Surrogate-model predictions

According to ML-estimated HSE06 hybrid DFT, the N–Cr complex (Nᵢ–Crᵢ) in monoclinic hafnium zirconate (space group Pc) (atomically ordered alloy) has an Eb (Crᵢ³⁺ + Nᵢ⁺ → (Crᵢ-Nᵢ)⁴⁺, isolated defects minus complex) of 0.08 eV.

At the surrogate HSE06 hybrid DFT level, the vacancy–P complex (VC–PSi) in 3C-carborundum shows an Eb (p-type limit, EF = Ev, isolated defects minus complex) of -0.74 eV.

At the ML-estimated HSE06 hybrid DFT level, interstitial N next to interstitial Na in α-quartz SiO2 (space group P3221) shows an Eb (p-type limit, EF = Ev, isolated defects minus complex) of -1.6 eV.

At the surrogate HSE06 hybrid DFT level, the Sn–As complex (SnGa–AsGa) in gallium(III) nitride shows an Eb (neutral pair from neutral constituents, isolated defects minus complex) of 0.2 eV.

According to ML-estimated HSE06 hybrid DFT, the Mo–F complex (MoLa–FO) in A-type lanthanum(III) oxide has an Eb (F_O⁺ + Mo_La³⁻ → (F_O-Mo_La)²⁻, isolated defects minus complex) of 0.72 eV.

At the ML-estimated HSE06 hybrid DFT level, the Fe–Fe complex (Feᵢ–Fe_Ga) in gallium(III) phosphide shows an Eb (n-type limit, EF = Ec, isolated defects minus complex) of 0.37 eV.

According to ML-predicted HSE06 hybrid DFT, the Co–vacancy complex (Coᵢ–V_O) in magnesia has an Eb (V_O⁺ + Coᵢ²⁺ → (V_O-Coᵢ)³⁺, isolated defects minus complex) of -0.3 eV.

At the surrogate HSE06 hybrid DFT level, the Mn–N complex (Mnᵢ–N_O) in cubic scandium(III) oxide shows an Eb (N_O⁻ + Mnᵢ⁻ → (N_O-Mnᵢ)²⁻, isolated defects minus complex) of 0.03 eV.

According to estimated HSE06 hybrid DFT, the Ta–S complex (TaSn–SO) in rutile stannic oxide has an Eb (p-type limit, EF = Ev, isolated defects minus complex) of -1.1 eV.

According to estimated HSE06 hybrid DFT, the Ti–Hf complex (TiW–HfW) in 2H-tungsten(IV) selenide (space group P6₃/mmc) has an Eb (Hf_W⁰ + Ti_W⁻ → (Hf_W-Ti_W)⁻, isolated defects minus complex) of 0.21 eV.

According to ML-HSE06 hybrid DFT, the vacancy–P complex (VCa–PF) in cubic calcium difluoride has an Eb (n-type limit, EF = Ec, isolated defects minus complex) of -0.78 eV.

At the ML-predicted HSE06 hybrid DFT level, the Li–Al complex (LiGe–AlGe) in rutile germanium oxide shows an Eb (EF = Ev + Eg/2, isolated defects minus complex) of -0.65 eV.